A fitted model's guesses (not first-principles results).

With ML-r²SCAN, we obtain for AlW on amorphous HfSiO4 (remark: a learned potential made the glass; this method failed a lab check) an eWF of 3.99 eV. Calculations on lithium thallium uranium selenide (Li2Tl2USe4) (C2/m) with ML-HSE06 with spin-orbit coupling yield an estimated band gap of 1.91 eV. Calculations on CrFeIr$_{6}$ (P4/mmm) with ML-r²SCAN yield an average linear thermal expansion coefficient at 300 K of 7.5 ppm/°C. With ML-r²SCAN+U, we obtain for FeCoS$_{2}$ (P3) an average linear thermal expansion coefficient at 300 K of 9.7 ppm/°C.